At the ML model of a learned potential level, amorphous AlTaON (31.9 at.% Al, 8 at.% Ta, 44.5 at.% O and 15.6 at.% N) shows a density of 4.47 g/cm^3. According to ML-r²SCAN, KRbTi6O13 [Cm] (temperature: 300) has a direction-averaged phonon thermal conductivity of the isotopically pure crystal at 300 K from the Boltzmann transport equation with r2SCAN of 3.20 W/(m K). According to ML-r2SCAN+rVV10, the (010) monoclinic Sr$_5$Mg$_3$As$_4$P$_6$ surface [Pc] has a surface formation energy of 0.89 J m-2. According to ML-r2SCAN+rVV10, orthorhombic Cd$_2$GaSbS$_2$ [Cmc2$_1$] has an average electron effective mass of 0.117 mₑ. According to ML-DD-RSH-CAM, O on Br's site in Cu3P4S3Br3 [Pnma] (remark: further charges may be stable) has a (0/1-) CTL above the VBM of 2.04 eV. According to ML-r²SCAN, monoclinic Rb$_2$Te$_2$AuClO$_{12}$ [C2/m] has a K$_0$ of 37.6 GPa. At the ML-r²SCAN level, orthorhombic NaAlTiO$_4$ [Pmc2$_1$] shows an average electron effective mass of 2.19 mₑ. According to ML-r²SCAN, trigonal Rb$_3$HgZn$_2$F$_9$ [P$\bar{3}$m1] has a clamped-ion permittivity ε$_∞$ computed with the r2SCAN functional of 2.55. At the ML model of the study of adsorption in HSE06+D4 (starting from r2SCAN's structures) level, the (0001) surface of CaSc7Si8Te24 [R3] shows an adsorption energy E$_{ads}$ of CO calculated using HSE06 with the D4 dispersion correction of -0.21 eV. According to ML-r2SCAN+rVV10, the (10$\bar{1}$1) hexagonal Sc$_3$N$_2$Se surface [P6$_3$/mmc] has a work function Φ of 3.28 eV. At the ML-r2SCAN+rVV10 level, the (100) surface of Bi5GeTe5 [C2/m] shows a work function Φ of 4.24 eV. According to ML-r²SCAN, rhombohedral GaFe$_8$Cu$_4$Ag$_2$Au$_6$ [R$\bar{3}$] has an E$_f$ of 0.04 eV atom⁻¹. According to ML-r2SCAN+rVV10 with HSE06 band edges, hexagonal Mg(0001) on stannite-type Cu$_2$CdSnTe$_4$(001) (remark: this method failed a lab check) has a Φ$_{Bn}$ of 0.12 eV. According to ML-r²SCAN, monoclinic Zn$_6$Ga$_5$ [C2/m] has an E$_f$ of 0.10 eV atom⁻¹. At the ML-r2SCAN and r2SCAN+rVV10 level, CuInSnSe4 [I-4] shows a static ε$_r$ of 11.8. At the ML-r²SCAN level, palladium in cobalt at 900 K shows a free energy change per solute atom on segregation from the bulk to grain boundaries of -0.31 eV. At the ML model of a dielectric-dependent hybrid with spin–orbit coupling level, the junction between Sr$_{0.5}$Pb$_{0.5}$ZrO$_3$ and K$_{0.5}$Na$_{0.5}$Ta$_{0.5}$Nb$_{0.5}$O$_3$ grown on LaScO$_3$(001) (remark: this method failed a lab check) shows a band offset CBM(K$_{0.5}$Na$_{0.5}$Ta$_{0.5}$Nb$_{0.5}$O$_3$) − CBM(Sr$_{0.5}$Pb$_{0.5}$ZrO$_3$) of -1.74 eV. At the ML-r²SCAN level, cubic LaZn$_3$Si [Ia$\bar{3}$] shows a predicted band gap E$_g$ of 0.00 eV. At the ML-r²SCAN level, PrAg2GaSi [I4mm] (remark: 4f levels left out) shows a predicted band gap E$_g$ of 0.00 eV. At the ML-r2SCAN with HSE06 band edges level, an oxygen self-interstitial in rhombohedral Sr$_2$Pr$_2$O$_5$ [R$\bar{3}$m] (remark: further charges may be stable; 4f levels left out) shows a (0/1-) CTL above the VBM of 2.08 eV. At the ML-HSE06 with spin–orbit coupling level, the junction between In$_{0.75}$Ga$_{0.25}$As and Al$_{0.75}$Ga$_{0.25}$As$_{0.4375}$Sb$_{0.5625}$ grown on InAs(001) (remark: this method failed a lab check) shows a band offset CBM(Al$_{0.75}$Ga$_{0.25}$As$_{0.4375}$Sb$_{0.5625}$) − CBM(In$_{0.75}$Ga$_{0.25}$As) of 1.15 eV. At the ML-r²SCAN level, SrBa2Ag [Cmcm] shows an E$_f$ of -0.11 eV atom⁻¹. According to ML-r²SCAN, the (101) orthorhombic Ho$_6$Au$_2$Sn surface [Immm] has a work function Φ of 3.60 eV. According to ML-r²SCAN, monoclinic dysprosium oxysulfate (Dy$_2$O$_2$(SO$_4$)) [C2/c] (remark: without LO-TO splitting) has a highest optical phonon frequency at Γ of 1196 cm⁻¹.